Surrogate-model predictions

At the ML-estimated HSE06 level, a Cl_i interstitial paired with an oxygen atom at an interstitial site in cubic BN shows a E_B (neutral) of 1.51 eV.
At the estimated HSE06 level, the nearest-neighbour pair of the C-on-N substitution and one C atom in place of a host N atom in beta-Si3N4 shows a binding energy (Fermi level at the conduction band's bottom) of -0.66 eV.
At the ML-predicted HSE06 level, S on O's site next to Sc on Hf's site in HfZrO4 [Pc] (an ordered alloy) shows a neutral complex dissociation energy of 1.36 eV.
According to ML-predicted HSE06, the first-neighbour pair formed by a single N interstitial and substitutional Sn on the Ga site in wurtzite GaN [P63mc] has a binding energy with the Fermi level at the conduction band's bottom of 0.68 eV.
According to estimated HSE06, a complex of the Co_i defect and the In_Hf substitutional defect at nearest-neighbour separation in ferroelectric orthorhombic HfO2 has a reaction energy gain for In_Hf(0) + Co_i(+3) → In_Hf–Co_i(+3) of 0.49 eV.
At the surrogate HSE06 level, interstitial O in the first coordination shell of Zr occupying one Zn site in cubic ZnSe shows a binding energy (positive if they attract) (Zr_Zn(+2) + O_i(0) → Zr_Zn–O_i(+2)) of 0.37 eV.
According to estimated HSE06, interstitial Mn and substitutional Pd on the Si site side by side in silicon has a binding energy (positive if they attract) (Pd_Si(0) + Mn_i(+1) → Pd_Si–Mn_i(+1)) of 1.29 eV.
At the surrogate HSE06 level, a Cl atom occupying an O site paired with a V_O vacancy in zircon, ZrSiO4 shows a binding energy of the complex formed via Cl_O(-1) + v_O(0) → Cl_O–v_O(-1) of 1.06 eV.
According to ML-estimated HSE06, the Be_Al-Be_La pair in rhombohedral perovskite LaAlO3 has a binding energy (positive if they attract) (Be_Al(-1) + Be_La(-3) → Be_Al–Be_La(-4)) of -0.22 eV.
At the estimated HSE06 level, Be at a site normally held by In as a nearest neighbour of substitutional Zn on the Ga site in InGaZnO4 [P2/m] (an ordered alloy) shows a neutral-state association energy of 0.49 eV.
At the ML-predicted HSE06 level, Na at an interstitial site next to one Zn atom in place of a host Al atom in wurtzite AlN shows a binding energy associated with Zn_Al(-1) + Na_i(+1) → Zn_Al–Na_i(0) of 0.87 eV.
According to estimated HSE06, one Sr atom in place of a host Ge atom adjacent to the Mg-on-Ge substitution in quartz-type GeO2 has a binding energy evaluated at mid-gap of 2.06 eV.
At the surrogate HSE06 level, N on O's site next to Se on O's site in HfSiO4 [I41/amd] shows a fixed-charge binding energy (q = +2) of 1.88 eV.
According to estimated HSE06, a complex of zinc substituting for silicon and a silicon vacancy in quartz (SiO2) [P3221] has a binding energy for Zn_Si(+1) + v_Si(0) → Zn_Si–v_Si(+1) of 2.87 eV.
At the ML-estimated HSE06 level, the I_As-La_Ga pair in cubic GaAs shows a binding energy of the neutral pair of 0.29 eV.
According to surrogate HSE06, the nearest-neighbour configuration of P on the O sublattice and Y substituting for Si in Si2N2O [Cmc21] has a neutral complex dissociation energy of 1.61 eV.
According to estimated HSE06, Zr occupying one La site and H at an interstitial site side by side in A-type La2O3 has a stabilization energy of the pair in Zr_La(+1) + H_i(+1) → Zr_La–H_i(+2) of 0.4 eV.
According to surrogate HSE06, the 1NN complex of one P atom in place of a host Ga atom with the Mg_Ga substitutional defect in β-Ga2O3 has a binding energy when E_F lies at mid-gap of 0.99 eV.
At the ML-predicted HSE06 level, the Li_i defect directly beside substitutional Hf on the Mg site in rock-salt MgO shows a binding energy, neutral complex from neutral partners of 0.55 eV.
According to ML-HSE06, the V_Mo-Mn_i complex in 2H-MoS2 has a defect-pair binding energy for v_Mo(-1) + Mn_i(+2) → v_Mo–Mn_i(+1) of 2.38 eV.
According to estimated HSE06, the Ga_O-Mo_In pair in bixbyite In2O3 has a neutral binding energy of 2.2 eV.
At the surrogate HSE06 level, the first-neighbour pair formed by the Ge_Ga substitutional defect and W on the Ga sublattice in zinc-blende GaP shows a binding energy (positive if they attract) (Ge_Ga(+1) + W_Ga(+1) → Ge_Ga–W_Ga(+2)) of -0.27 eV.
At the ML-estimated HSE06 level, B substituting for Zr paired with P on the O site in baddeleyite (ZrO2) shows a pair binding energy (B_Zr(0) + P_O(+7) → B_Zr–P_O(+7)) of 3.43 eV.
At the ML-estimated HSE06 level, the first-neighbour pair formed by a single Se atom replacing Si and the V_Si defect in 4H-SiC shows a binding energy (positive if they attract) (between neutral defects) of 3.15 eV.